A machine-learned model estimated all of the following values to approximate the stated functional; they are not calculations or measurements. Some random noise has been added.

Estimated r2SCAN meta-GGA predicts the segregation energy (best interface site versus semiconductor bulk, negative values favour pile-up) for the Li_i defect sitting between the a-Ho2Si2O7 film and the Si (100) surface (remark: an idealized interface; a learned potential made the glass) to be -2.84 eV.
For one nitrogen atom in an interstitial position added to a vacancy with three As on neighbouring lattice sites in diamond-cubic Ge (Fd-3m) (remark: all defects neutral), we find the estimated HSE06 hybrid DFT interstitial-to-cluster binding energy to be 1.28 eV.
The estimated r2SCAN+rVV10 result for the relaxed work of separation (cost per unit area of detaching the film, with the impurity on the more favourable face) of an interface holding 13.7 atoms of hydrogen per square nanometre between Mo (110) and N-terminated ε-Fe2N-structured Ta2N (11-21) (remark: this method has passed no lab check, and failed one on pairs that react) is 2.2 J/m^2.
Based on estimated r2SCAN meta-GGA, the segregation energy (energy change on moving the dopant from inside the semiconductor to its most stable interface site) for interstitial gold at the interface that Si (110) forms with PdSn3 (relaxed from COD 1536193) (remark: an idealized interface) is estimated at -2.63 eV.
In the estimated r2SCAN meta-GGA description of a single gallium atom replacing Ge at the CaGe/Ge (100) interface (remark: an idealized interface), the interface segregation energy (referenced to the dopant inside the semiconductor, negative if the best interface site attracts it) is -0.6 eV.
Estimated E_b (energy cost of separating the pair) for neutral defects for Cu on Si's site next to interstitial Ni in zinc-blende SiGe (F-43m, an ordered alloy) (estimated HSE06 hybrid DFT): about 1.57 eV.
[estimated r2SCAN meta-GGA] The impurity-modified work of separation for the NiAl (110)/fluorite-structured ThO2 (111) interface after the addition of a sheet density of 7.4e14 silicon atoms per cm² (remark: not checked against measurements) is about 0.73 J/m^2.
The cluster binding energy (isolated neutral vacancy and dopants minus the neutral cluster) obtained with estimated HSE06 hybrid DFT for a cluster of three C and one B substituted next to a vacancy in diamond-cubic germanium (Fd-3m) is about 0.7 eV.
The estimated r2SCAN+rVV10 number for the work of separation (relaxed, with the impurity staying on whichever surface gives the lower energy) of an interface holding oxygen at a coverage of 0.82 ML between Pd (001) and rutile-structured RuO2 (100) (remark: this method has passed no lab check, and failed one on pairs that react) is 1.63 J/m^2.
For a system consisting of substitutional Ta next to an interstitial Zr atom in Ge, the estimated HSE06 hybrid DFT binding energy (positive if they attract) (between neutral defects) is about 1.5 eV.
